| crystal | symmetry | system | theory | remark | result |
|---|---|---|---|---|---|
| YSc₂In₃Se₆ | C2/m, no. 12 | point defect O_Se, in the growth limit that most favours this defect | ML-r²SCAN+rVV10 with HSE06 band edges | further charges may be stable | formation energy (E_F = E_g/2) 0.97 eV |
| AgZn₂InS₄ | Pmn2₁, no. 31 | point defect Al_Zn | an ML model of the study of a defect (r²SCAN, against HSE06's band edges) | further charges may be stable | ΔE_f of the defect at midgap under optimal growth conditions for its formation 0.01 eV |
| Si13As9 | C2/m | interstitial As, in the growth that favours it most | ML-r²SCAN+rVV10 with HSE06 band edges | further charges may be stable | formation energy (E_F = E_g/2) 2.01 eV |
| Ba₂SiO₄ | Pnma, no. 62 | point defect P_O, in the growth limit that most favours this defect | ML-r²SCAN with HSE06 band edges | further charges may be stable | formation energy (E_F = E_g/2) 2.93 eV |
| Si2Se | Cmcm | interstitial Eu | an ML model of the study of a defect (r²SCAN+rVV10, against HSE06's band edges) | further charges may be stable | ΔE_f of the defect at midgap under optimal growth conditions for its formation 2.85 eV |
| PtS | P4₂/m, no. 84 | point defect Coᵢ | an ML model of the study of a defect (r²SCAN, against HSE06's band edges) | further charges may be stable | ΔE_f of the defect at midgap under optimal growth conditions for its formation 1.52 eV |
| LiTa3O8 | C2/c | O vacancy, in the growth that favours it most | ML-r²SCAN with HSE06 band edges | further charges may be stable | formation energy (E_F = E_g/2) -1.03 eV |
| MgSiO₃ | C2/c, no. 15 | point defect Cr_Mg, in the growth limit that most favours this defect | ML-r²SCAN with HSE06 band edges | further charges may be stable | formation energy (E_F = E_g/2) 0.50 eV |
| BaSr₂O₃ | P3̄m1, no. 164 | point defect Ni_Sr, in the growth limit that most favours this defect | ML-r²SCAN with HSE06 band edges | further charges may be stable | formation energy (E_F = E_g/2) 1.83 eV |
| ScVO₄ | I4₁/a, no. 88 | point defect As_O, in the growth limit that most favours this defect | ML-r²SCAN with HSE06 band edges | further charges may be stable | formation energy (E_F = E_g/2) 3.58 eV |
| shandite-type Co₃InSnS₂ | - | point defect P_S, in the growth limit that most favours this defect | ML-r²SCAN with HSE06 band edges | further charges may be stable | formation energy (E_F = E_g/2) 0.75 eV |
| Li₈N₂Se | I4₁md, no. 109 | point defect Se_N, in the growth limit that most favours this defect | ML-r²SCAN with HSE06 band edges | further charges may be stable | formation energy (E_F = E_g/2) 1.20 eV |
| In2TeS2 | I41md | S on Te's site, in the growth that favours it most | ML-r²SCAN+rVV10 with HSE06 band edges | further charges may be stable | formation energy (E_F = E_g/2) 0.18 eV |
| NiSi₆₄ | R3̄m, no. 166 | point defect Mn_Si | an ML model of the study of a defect (r²SCAN, against HSE06's band edges) | further charges may be stable | ΔE_f of the defect at midgap under optimal growth conditions for its formation 2.39 eV |
| GaVO₄ | P1̄, no. 2 | point defect Gaᵢ, in the growth limit that most favours this defect | ML-r²SCAN with HSE06 band edges | further charges may be stable | formation energy (E_F = E_g/2) 0.97 eV |
| RbMgAlSb₂ | C2/m, no. 12 | point defect V_Mg, in the growth limit that most favours this defect | ML-r²SCAN+rVV10 with HSE06 band edges | further charges may be stable | formation energy (E_F = E_g/2) 1.00 eV |